- RbDySiS4 (P212121): ML-r²SCAN+rVV10 shifted to the HSE06 gap onset of direct absorption at 10 per μm 4.5 eV